Surrogate-model predictions

Task: estimate the surrogate r²SCAN+rVV10 result for α-V$_3$S(110) on cubic ScF$_3$(110) (remark: this method failed a lab check: work of separation).
Answer: work of separation 0.82 J/m²

Q: What does surrogate r²SCAN+rVV10 give for hexagonal PrBr$_3$(10$\bar{1}$0) on trigonal BeF$_2$(10$\bar{1}$0)?
A: The work of separation is 0.54 J/m².

Q: What does surrogate r²SCAN+rVV10 give for hexagonal GaS(0001) on cubic BP(111)B?
A: The work of separation is 0.24 J/m².

Q: What does surrogate r²SCAN+rVV10 give for Pm-3m TiIr3(100) on P42/mmc PtS(101) (remark: this method failed a lab check: work of separation)?
A: The work of separation is 3.27 J/m².

Task: estimate the surrogate r²SCAN+rVV10 result for trigonal PtSe$_2$(0001) on B2 TiRe(100).
Answer: work of separation 2.78 J/m²

Task: estimate the surrogate r²SCAN+rVV10 result for rock-salt NiO(100) on rock-salt NaI(100).
Answer: work of separation 0.38 J/m²

Q: What does surrogate r²SCAN+rVV10 give for hexagonal Re(10$\bar{1}$0) on tetragonal CdGeAs$_2$(110) (remark: this method failed a lab check: work of separation)?
A: The work of separation is 2.76 J/m².

Q: What does surrogate r²SCAN+rVV10 give for I41/a BaWO4(101) on Pc Ag2ZnSiO4(010)?
A: The work of separation is 0.84 J/m².

Task: estimate the surrogate r²SCAN+rVV10 result for cubic TbHg(100) on tetragonal Ta$_2$Ni(110).
Answer: work of separation 3.73 J/m²

Task: estimate the surrogate r²SCAN+rVV10 result for Pm-3m YZn(110) on Fm-3m Pb(110).
Answer: work of separation 1.87 J/m²

Task: estimate the surrogate r²SCAN+rVV10 result for trigonal ZrTe$_2$(0001) on orthorhombic Ca$_2$Sn(100) (remark: this method failed a lab check: work of separation).
Answer: work of separation 0.96 J/m²

Q: What does surrogate r²SCAN+rVV10 give for ferroelectric orthorhombic ZrO$_2$(110) on orthorhombic RuP$_2$(010)?
A: The work of separation is 1.41 J/m².

Task: estimate the surrogate r²SCAN+rVV10 result for fcc Al(100) on B2 TiTc(100).
Answer: work of separation 4.91 J/m²

Task: estimate the surrogate r²SCAN+rVV10 result for Fddd TiGe2(010) on F-43m InP(110) (remark: this method failed a lab check: work of separation).
Answer: work of separation 1.19 J/m²

Task: estimate the surrogate r²SCAN+rVV10 result for orthorhombic Pd$_2$B(010) on rock-salt InTe(110).
Answer: work of separation 1.52 J/m²

Q: What does surrogate r²SCAN+rVV10 give for hexagonal CuS(0001) on orthorhombic TiSi(001)?
A: The work of separation is 2.38 J/m².

Q: What does surrogate r²SCAN+rVV10 give for cubic MgAu(100) on orthorhombic Ti$_6$Ge$_5$(110)?
A: The work of separation is 2.59 J/m².

Q: What does surrogate r²SCAN+rVV10 give for Fd-3m NdMg2(111) on I4/mmm In(001)?
A: The work of separation is 1.89 J/m².

Q: What does surrogate r²SCAN+rVV10 give for R-3m PdCoO2(01-12) on P63/mmc MoSe2(0001) (remark: this method failed a lab check: work of separation)?
A: The work of separation is 0.63 J/m².

Q: What does surrogate r²SCAN+rVV10 give for orthorhombic Mo$_2$C(010) on orthorhombic SrSn(010)?
A: The work of separation is 2.09 J/m².

Task: estimate the surrogate r²SCAN+rVV10 result for trigonal TiTe$_2$(0001) on orthorhombic Ag$_3$AsS$_4$(010) (remark: this method failed a lab check: work of separation).
Answer: work of separation 0.33 J/m²

Task: estimate the surrogate r²SCAN+rVV10 result for Td-WTe$_2$(001) on orthorhombic Ag$_3$Sn(100).
Answer: work of separation 0.58 J/m²

Q: What does surrogate r²SCAN+rVV10 give for P-3m1 CaMg2Bi2(0001) on Fm-3m NaBr(110)?
A: The work of separation is 0.42 J/m².

Q: What does surrogate r²SCAN+rVV10 give for hexagonal Co(10$\bar{1}$1) on tetragonal Ba$_2$TiSi$_2$O$_8$(100) (remark: this method failed a lab check: work of separation)?
A: The work of separation is 0.84 J/m².

Q: What does surrogate r²SCAN+rVV10 give for Fd-3m Pd13Te3(100) on Pm-3m ScAl3(100)?
A: The work of separation is 4.27 J/m².

Task: estimate the surrogate r²SCAN+rVV10 result for hexagonal Cd(0001) on tetragonal Nb$_5$Te$_4$(100).
Answer: work of separation 0.36 J/m²

Q: What does surrogate r²SCAN+rVV10 give for TiO$_2$(001) (brookite structure) covered by Cu$_3$Au(111) (remark: this method failed a lab check: a work of adhesion's change between two substrates)?
A: The work of separation is 1.03 J/m².

Task: estimate the surrogate r²SCAN+rVV10 result for hexagonal LaCu$_2$(10$\bar{1}$1) on hexagonal Ti(0001).
Answer: work of separation 2.93 J/m²

Task: estimate the surrogate r²SCAN+rVV10 result for orthorhombic SrZrO$_3$(101) on orthorhombic PtGeSe(010).
Answer: work of separation 0.69 J/m²

Task: estimate the surrogate r²SCAN+rVV10 result for I4/mmm TiGa3(112) on Pnma NaMgF3(010) (remark: this method failed a lab check: work of separation).
Answer: work of separation 0.76 J/m²

Task: estimate the surrogate r²SCAN+rVV10 result for rhombohedral PdCoO$_2$(0001) on CsCl-type NdHg(111).
Answer: work of separation 4.2 J/m²

Q: What does surrogate r²SCAN+rVV10 give for hexagonal YCuO$_2$(11$\bar{2}$0) on cubic Ge(110)?
A: The work of separation is 1.04 J/m².